These calculated values have been blurred a little, so none is exact.

The approximate r²SCAN value of the energy of the lowest-lying structure found with net charge +3 and pair distance 3.23 Å, referenced to the closest pair for the In_Ga-V_N associate in wurtzite gallium nitride (P63mc, No. 186) is 0.09 eV.
The predicted energy of the lowest-lying structure found with net charge +2 and pair distance 3.86 Å, referenced to the closest pair for Cl on O's site next to Ge on Al's site in alpha-Al2O3 (R-3c), using approximate r²SCAN, is -0.1 eV.
Estimated energy of the lowest-lying structure found with net charge +1 and pair distance 4.36 Å, referenced to the closest pair for the P_C-Si_C associate in 4H-silicon carbide (approximate r²SCAN): 0.1 eV.
The energy of the lowest-lying structure found with net charge 0 and pair distance 5.68 Å, referenced to the closest pair for the C_Ge-Sn_Ge associate in germanium-I, according to approximate r²SCAN, is 0.4 eV.
If approximate r²SCAN is used for Sn on Si's site next to Te on Si's site in diamond cubic Si (Fd-3m), the resulting energy of the lowest-lying structure found with net charge +2 and pair distance 5.45 Å, referenced to the closest pair is about 0.21 eV.
The energy of the lowest-lying structure found with net charge -1 and pair distance 3.73 Å, referenced to the closest pair that approximate r²SCAN assigns to As on N's site next to Zn on Ga's site in wurtzite GaN (P63mc) (remark: As_N–Zn_Ga can rearrange into a lower defect) is about 0.1 eV.
For Hf on Y's site next to a vacancy of O in cubic Y2O3 (Ia-3), the approximate r²SCAN energy of the lowest-lying structure found with net charge +3 and pair distance 5.23 Å, referenced to the closest pair is about -0.05 eV.
Using approximate r²SCAN, we find that the energy of the lowest-lying structure found with net charge 0 and pair distance 4.04 Å, referenced to the closest pair for the C_O-V_O associate in monoclinic zirconia is about 0.9 eV.
The energy of the lowest-lying structure found with net charge 0 and pair distance 4.56 Å, referenced to the closest pair for the Ge_Zr-Hf_Zr associate in monoclinic zirconia, according to approximate r²SCAN, is about -0.14 eV.
The approximate r²SCAN functional places the energy of the lowest-lying structure found with net charge 0 and pair distance 4.31 Å, referenced to the closest pair for the F_O-Ga_Zr associate in monoclinic zirconia at 0.41 eV.
Q: What is the approximate r²SCAN energy of the lowest-lying structure found with net charge -1 and pair distance 4.36 Å, referenced to the closest pair for the B_Si-C_Si associate in 3C-silicon carbide (F-43m, No. 216)? A: about -0.10 eV.
The predicted energy of the lowest-lying structure found with net charge +3 and pair distance 3.79 Å, referenced to the closest pair for the Ga_Zn-V_O associate in wurtzite zinc oxide, using approximate r²SCAN, is about -0.4 eV.
We consider N on O's site next to Si on Sc's site in cubic Sc2O3 (Ia-3), for which the approximate r²SCAN energy of the lowest-lying structure found with net charge 0 and pair distance 4.16 Å, referenced to the closest pair is about 0.54 eV.
Within approximate r²SCAN, the energy of the lowest-lying structure found with net charge 0 and pair distance 3.85 Å, referenced to the closest pair for the S_Si-Zn_Si associate in c-silicon comes to 1.31 eV.
In this work, the energy of the lowest-lying structure found with net charge -1 and pair distance 3.98 Å, referenced to the closest pair for the C_S-Re_Mo associate in molybdenite (molybdenum disulfide) (P63/mmc, No. 194) at the approximate r²SCAN level is 0.3 eV.
Modelling Zn on In's site next to a vacancy of O in bixbyite In2O3 (Ia-3) with approximate r²SCAN, one finds that the energy of the lowest-lying structure found with net charge +1 and pair distance 4.3 Å, referenced to the closest pair is 0.49 eV.
Modelling the C_O-La_Hf associate in monoclinic hafnium oxide with approximate r²SCAN, one finds that the energy of the lowest-lying structure found with net charge -3 and pair distance 4.24 Å, referenced to the closest pair is about -0.62 eV.
